Calculated results with some random noise added

{"compound": "zinc-blende GaAs", "system": "Se-on-As substitution next to the As vacancy", "method": "approximate hybrid DFT (HSE06)", "remark": "the host may rearrange around Se_As–v_As(0); Se_As–v_As(-2) can rearrange into a lower defect; Se_As–v_As can rearrange into a lower defect", "(0/2-) CTL above the VBM [eV]": 1.51}
{"compound": "C", "space_group": "No. 227", "system": "Sn substitutional next to the C self-interstitial", "method": "approximate hybrid DFT (HSE06)", "remark": "Sn_C–C_i(0) may not be converged; Sn_C–C_i(-1) may not be converged", "(0/1-) CTL above the VBM [eV]": 3.14}